Mn7AsP3O14 (space group P63/mmc), evaluated at temperature T = 300 K | ML-r²SCAN+U | heat capacity weighted anharmonic linewidth percent of frequency: 3.26
Ca3CrO5 (space group P4/nmm), evaluated at temperature T = 300 K | ML-r²SCAN+U+rVV10 | heat capacity weighted anharmonic linewidth percent of frequency: 4.30
LiSr4Si4N8Br (space group Aea2), at 300 K | ML-r²SCAN | heat capacity weighted anharmonic linewidth percent of frequency: 1.65
FeGeCl6 (space group P-1), evaluated at temperature T = 300 K | ML-r²SCAN+U | heat capacity weighted anharmonic linewidth percent of frequency: 3.37
MgHfTeO6 (space group P-1), at 300 K | ML-r²SCAN | heat capacity weighted anharmonic linewidth percent of frequency: 2.10
Na2TlLaF8 (space group Pmmm), evaluated at temperature T = 300 K | ML-r²SCAN | heat capacity weighted anharmonic linewidth percent of frequency: 6.84
HfBr3 (space group C2/m), evaluated at temperature T = 300 K | ML-r²SCAN+rVV10 | heat capacity weighted anharmonic linewidth percent of frequency: 1.62
AgHfF5 (space group P2/m), at 300 K | ML-r²SCAN | heat capacity weighted anharmonic linewidth percent of frequency: 7.67
Li2MgGe (space group P63/mmc), at 300 K | ML-r²SCAN | heat capacity weighted anharmonic linewidth percent of frequency: 3.59
TiO(NO3)2 (space group Pnma), evaluated at temperature T = 300 K | ML-r²SCAN+rVV10 | heat capacity weighted anharmonic linewidth percent of frequency: 6.17
MgPtF6 (space group R-3), evaluated at temperature T = 300 K | ML-r²SCAN+U | heat capacity weighted anharmonic linewidth percent of frequency: 1.99
Gd(OH)2Cl (space group Pnma), evaluated at temperature T = 300 K | ML-r²SCAN | heat capacity weighted anharmonic linewidth percent of frequency: 4.86
CsErS2 (space group R-3m), evaluated at temperature T = 300 K | ML-r²SCAN+rVV10 | heat capacity weighted anharmonic linewidth percent of frequency: 1.52
Sr2SnGeSe4 (space group P2/m), evaluated at temperature T = 300 K | ML-r²SCAN+rVV10 | heat capacity weighted anharmonic linewidth percent of frequency: 6.92
double perovskite Y2NiMnO6, evaluated at temperature T = 300 K | ML-r²SCAN+U | heat capacity weighted anharmonic linewidth percent of frequency: 1.64
Ba3YTi2O8 (space group P-1), at 300 K | ML-r²SCAN+U | heat capacity weighted anharmonic linewidth percent of frequency: 3.88
AmSc3S6 (space group P21/m), at 300 K | ML-r²SCAN | heat capacity weighted anharmonic linewidth percent of frequency: 1.92
PdSi3O8 (space group P3221), evaluated at temperature T = 300 K | ML-r²SCAN | heat capacity weighted anharmonic linewidth percent of frequency: 1.45
Ge3Se3SO2 (space group P63mc), evaluated at temperature T = 300 K | ML-r²SCAN+rVV10 | heat capacity weighted anharmonic linewidth percent of frequency: 2.13
CsSrS2 (space group P4/mmm), evaluated at temperature T = 300 K | ML-r²SCAN+rVV10 | heat capacity weighted anharmonic linewidth percent of frequency: 3.46
ZnPt3(SO4)6 (space group R3), evaluated at temperature T = 300 K | ML-r²SCAN | heat capacity weighted anharmonic linewidth percent of frequency: 4.92
Na3TeAsO6 (space group Pm), evaluated at temperature T = 300 K | ML-r²SCAN | heat capacity weighted anharmonic linewidth percent of frequency: 5.26
La4AsS3Cl3 (space group P63mc), evaluated at temperature T = 300 K | ML-r²SCAN | heat capacity weighted anharmonic linewidth percent of frequency: 3.31
NbO(AsO4) (space group Pna21), evaluated at temperature T = 300 K | ML-r²SCAN | heat capacity weighted anharmonic linewidth percent of frequency: 3.98